crystal	symmetry	case	functional	remark	result
AlGa₂Ni₃	P6/mmm, no. 191	Ga–Ni antisite pair, charge: 0	ML-DFT-r2SCAN	-	energy to exchange two nearby atoms 1.71 eV
B₂Ca₂GeO₇	P4̄2₁m, no. 113	Ca interstitial migration, ion charge: 1, path: the easiest	ML-r2SCAN on a learned potential's paths	-	migration barrier 1.10 eV
Fm3̄m Mg₂Sn (111) deposited on P4/mmm K₂PdCl₄ (100)	-	-	ML-r2SCAN+rVV10 with HSE06 band edges	-	valence offset (film less substrate) 2.72 eV
VI2	P-3m1	-	ML-r2SCAN+U+rVV10	-	mean electron mass 2.75 electron masses
Ba₂Cu₂O₇	Imma, no. 74	-	ML-GW (G₀W₀@r2SCAN)	-	estimated band gap 0.97 eV
KFe(SO4)2	C2/m	-	ML-r2SCAN+U and HSE06	-	electronic permittivity 2.72
Ta3Al2C	P4132	(520) surface	ML-DFT-r2SCAN	-	surface energy 2.69 J/m²
AgTe₂Y(110) surface	P4̄2₁m, no. 113	from the bulk band edges	ML-r2SCAN+rVV10	-	ionization potential 5.15 eV
In₀.₁₂₅Al₀.₁₂₅Ga₀.₇₅N–AlSb heterointerface, coherently strained to (0001)-oriented GaN	-	-	ML-HSE06 with spin–orbit coupling	this method failed a lab check	electron barrier from the first layer into the second 0.02 eV
La₂Ra₉S₁₂(101) surface	C2/m, no. 12	from the bulk band edges	ML-DFT-HSE06	-	ionization potential 4.95 eV
ErSb on Si(110)	-	-	ML-r2SCAN with HSE06 band edges	this method failed a lab check; 4f levels left out	electron barrier 0.57 eV
a-Zn₀.₉Ti₀.₁O₁.₁ deposited on 4H-SiC	-	-	ML-r2SCAN with hybrid band edges	a learned potential made the glass; this method failed a lab check	electron barrier -1.60 eV
SiSe2	P21/c	interstitial Si	ML-r2SCAN+rVV10 with HSE06 band edges	further charges may be stable	transition level above valence band (+1/0) 1.13 eV
CdInSbTe	P3m1	(01-12) surface	ML-r2SCAN+rVV10	-	surface energy 0.43 J/m²
GaSb–GaAs₁₋ₓPₓ (x = 0.25) heterointerface, coherently strained to (001)-oriented GaP	-	-	ML-HSE06 with spin–orbit coupling	this method failed a lab check	electron barrier from the first layer into the second 0.39 eV
P63/mmc MnAs(10-10) on P63/mmc TlInS2(0001)	-	-	ML-r2SCAN+rVV10 with HSE06 band edges	this method failed a lab check	electron barrier 0.46 eV
O₈PS₂	C2/m, no. 12	-	ML-r2SCAN+U+rVV10	-	mean electron mass 2.9 electron masses
Ge₂Si₂Y(001) surface	I4/mmm, no. 139	-	an ML model of the study of adsorption in HSE06+D4 (starting from r2SCAN's structures)	-	adsorption energy of F by HSE06+D4 -0.91 eV
30.7Ga₂O₃-39.2MgO-30.1ZrO₂ glass (mol%)	-	-	ML-DFT-r2SCAN	a learned potential made the glass	static dielectric constant 13.9
Im3̄m W (110)/P4/nmm BaHfN₂ (001) interface	-	-	ML-r2SCAN+rVV10	this method failed a lab check	work of separation 0.91 J/m²
Zr₂Rh contact to Si (110)	-	-	ML-r2SCAN with HSE06 band edges	this method failed a lab check	electron barrier 0.38 eV
Ca2PdC5N6	C2	-	ML-DFT-HSE06	-	estimated band gap 2.96 eV
NdP7Se19	P1	temperature: 300	ML-DFT-r2SCAN	-	mean lattice thermal conductivity with one isotope of each element at 300 K by the Boltzmann equation in r2SCAN 0.49 W/(m K)
Cr₂MnS₄	Cm, no. 8	-	ML-DFT-r2SCAN	without LO-TO splitting	top optical phonon 361 cm⁻¹